Learned estimates of DFT results for materials that may not exist (not first-principles results):

ZnSi2O5 in P6/mmm
functional: ML-HSE
predicted bandgap energy: 5.34 eV

MgPb₄O₅ in C2/m
functional: ML-HSE
predicted bandgap energy: 1.99 eV

K2LiGaAs2 in Cmce
functional: ML-G0W0 with spin-orbit coupling
predicted bandgap energy: 1.92 eV

ZrZnBa₂S₅ in Cmc2₁
functional: ML-HSE
predicted bandgap energy: 1.77 eV

BiSbSe₃S in Cm
functional: ML-HSE
predicted bandgap energy: 1.17 eV

BaPdWO6 in P312
functional: ML-HSE
predicted bandgap energy: 3.03 eV

Ta₃Zr₂C₄O in I4/mmm
functional: ML-HSE
predicted bandgap energy: 0.00 eV

AlSrAsTe in Pca2₁
functional: ML-HSE
predicted bandgap energy: 1.97 eV

CaSO₃ in P2₁/m
functional: ML-HSE
predicted bandgap energy: 5.85 eV

BaYMnSe4 in P-1
functional: ML-HSE
predicted bandgap energy: 0.79 eV

C24H22I6N4O2Pt in P-1
functional: ML-HSE
predicted bandgap energy: 2.08 eV

Ga₃TiPaLaO₇ in P3̄m1
functional: ML-HSE
predicted bandgap energy: 0.17 eV

Be₂Na₂KF₇ in I4/mmm
functional: ML-HSE
predicted bandgap energy: 9.48 eV

HfTa2O7 in Pna21
functional: ML-HSE
predicted bandgap energy: 4.63 eV

Mg2CdTeSe2 in Cc
functional: ML-HSE
predicted bandgap energy: 2.68 eV

Cs2Cd3GeP4 in Cm
functional: ML-HSE
predicted bandgap energy: 0.30 eV